ThRhAl [P6̄2m] by ML-r2SCAN meta-GGA => compression modulus 123 GPa
RbLa₂I₂ [I4/mmm] by ML-r2SCAN+rVV10 => compression modulus 21.0 GPa